ML estimates for materials that may not exist (not calculations):

When SnBa3O in Imma, orthorhombic is calculated with ML-r2SCAN+rVV10, the Fermi-level density of states is 0.0138 per eV per atom. When PtIn2La3 in P-3m1, trigonal is calculated with ML-r2SCAN, the Fermi-level density of states is 0.74 per eV per atom. When Mn3Te2S4 in P3m1 is calculated with ML-r2SCAN+rVV10, the Fermi-level density of states is 0.305 per eV per atom. We ran ML-r2SCAN on La3IrPt2 in C2/m and found that its Fermi-level density of states is 0.501 per eV per atom. We ran ML-r2SCAN on Ca6Ta3Nb3AlIr9 in P-3m1 and found that its Fermi-level density of states is 0.460 per eV per atom. We ran ML-r2SCAN on Al2GaLa in Cmcm, orthorhombic and found that its Fermi-level density of states is 0.303 per eV per atom. When Y5Mn2N7 in Cmmm is calculated with ML-r2SCAN, the Fermi-level density of states is 0.124 per eV per atom. When MnFe2GeC in P4/mmm is calculated with ML-r2SCAN, the Fermi-level density of states is 0.441 per eV per atom. When InMg16CaBa in P2_12_12_1, orthorhombic is calculated with ML-r2SCAN, the Fermi-level density of states is 0.423 per eV per atom. When Ga2Mg2Ca in C2/m, monoclinic is calculated with ML-r2SCAN, the Fermi-level density of states is 0.428 per eV per atom. When orthorhombic SnCu3S4 is calculated with ML-r2SCAN+rVV10, the Fermi-level density of states is 0.474 per eV per atom. We ran ML-r2SCAN on MoNaS3 in Pnma, orthorhombic and found that its Fermi-level density of states is 0.327 per eV per atom. When Au2MgSr8 in C2/m, monoclinic is calculated with ML-r2SCAN, the Fermi-level density of states is 0.86 per eV per atom. We ran ML-r2SCAN on Ru2Pd35In12Mn14Zr4 in Pmmm, orthorhombic and found that its Fermi-level density of states is 0.375 per eV per atom. When Ir3AlPd4 in P4/mmm, tetragonal is calculated with ML-r2SCAN, the Fermi-level density of states is 0.94 per eV per atom. We ran ML-r2SCAN on Ti5C6 in Cmcm, orthorhombic and found that its Fermi-level density of states is 0.202 per eV per atom.